amorphous Ge57Mg43 oxide by ML-r2SCAN (remark: a learned potential made the glass) -> estimated E$_{g}$ (with band tails) 3.5 eV
silicon lanthanum tantalum oxynitride glass (Si$_{0.65}$La$_{0.19}$Ta$_{0.16}$O$_{1.186}$N$_{0.533}$) by ML-HSE06 (remark: a learned potential made the glass) -> estimated E$_{g}$ (with band tails) 3.9 eV
amorphous As40Si10S37Ga13 by ML-r²SCAN+D3 (remark: a learned potential made the glass) -> estimated electronic band gap ignoring tail states 1.7 eV
Se$_{0.44}$As$_{0.25}$Ge$_{0.18}$S$_{0.13}$ glass by ML-r²SCAN+D3 (remark: a learned potential made the glass) -> estimated electronic band gap ignoring tail states 1.7 eV
Te$_{0.59}$Sb$_{0.41}$ glass by ML-r²SCAN+D3 (remark: a learned potential made the glass) -> estimated electronic band gap ignoring tail states 0.9 eV
lanthanum silicon oxynitride glass (La$_{0.62}$Si$_{0.38}$O$_{1.495}$N$_{0.13}$) by ML-r2SCAN (remark: a learned potential made the glass) -> estimated E$_{g}$ (with band tails) 3.8 eV
Si$_{0.58}$Al$_{0.29}$La$_{0.13}$O$_{1.79}$ glass by ML-HSE06 (remark: a learned potential made the glass) -> estimated E$_{g}$ (with band tails) 5.7 eV
strontium silicon yttrium oxynitride glass (Sr$_{0.64}$Si$_{0.28}$Y$_{0.08}$O$_{0.745}$N$_{0.384}$) by ML-r2SCAN (remark: a learned potential made the glass) -> estimated E$_{g}$ (with band tails) 2.2 eV
amorphous Al75Si25 oxynitride with 39% N by ML-HSE06 (remark: a learned potential made the glass) -> estimated E$_{g}$ (with band tails) 4.1 eV
amorphous Si20Ga12Se68 by ML-HSE06 (remark: a learned potential made the glass) -> estimated electronic band gap ignoring tail states 2.5 eV
amorphous Si66La21Ta13 oxide by ML-r2SCAN (remark: a learned potential made the glass) -> estimated E$_{g}$ (with band tails) 4.2 eV
Si$_{0.7}$La$_{0.23}$Ta$_{0.07}$O$_{1.92}$ glass by ML-HSE06 (remark: a learned potential made the glass) -> estimated E$_{g}$ (with band tails) 5.6 eV
amorphous S88Ti12 oxide by ML-HSE06 (remark: a learned potential made the glass) -> estimated E$_{g}$ (with band tails) 4.2 eV
S$_{0.41}$Ge$_{0.27}$Si$_{0.22}$Se$_{0.1}$ glass by ML-HSE06 (remark: a learned potential made the glass) -> estimated electronic band gap ignoring tail states 2.3 eV
amorphous Si70Mg24La6 oxynitride with 8% N by ML-r2SCAN (remark: a learned potential made the glass) -> estimated E$_{g}$ (with band tails) 3.8 eV
Te$_{0.86}$Sb$_{0.14}$ glass by ML-HSE06 (remark: a learned potential made the glass) -> estimated electronic band gap ignoring tail states 1.1 eV